Neural-network predictions for possibly hypothetical materials

1. RbBaVI<sub>6</sub> in #156: ML-r2SCAN+U hole mass 2.5 m_e
2. MgZn<sub>2</sub>O<sub>4</sub> in #57: ML-DFT-r2SCAN hole mass 2.1 m_e
3. K<sub>2</sub>Sr<sub>4</sub>CaScBi<sub>2</sub>P<sub>3</sub> in #2: ML-r2SCAN+rVV10 hole mass 1.5 m_e
4. SiTe<sub>2</sub>O<sub>6</sub> in #15: ML-DFT-r2SCAN hole mass 2.7 m_e